At the ML-r2SCAN meta-GGA level, La3Zr4Sn2Au3 (#123) shows a stiffness matrix element C11 of 127 GPa.
According to ML-r2SCAN+U, Zn2(TeO3)F2 (#62) has a stiffness matrix element C11 of 141 GPa.
At the ML-r2SCAN meta-GGA level, LaRh4Zn6 (#139) shows a stiffness matrix element C11 of 208 GPa.
According to ML-r2SCAN meta-GGA, Ba2Au2Al3 (#12) has a stiffness matrix element C11 of 75 GPa.
At the ML-r2SCAN meta-GGA level, AcInO3 (P63/mmc) shows a stiffness matrix element C11 of 193 GPa.
According to ML-r2SCAN meta-GGA, Gd3Pd4Zn4 (#71) has a stiffness matrix element C11 of 118 GPa.
According to ML-r2SCAN meta-GGA, SrReH9 (#194) has a stiffness matrix element C11 of 74 GPa.
At the ML-r2SCAN meta-GGA level, CaPt2O6 (#162) shows a stiffness matrix element C11 of 244 GPa.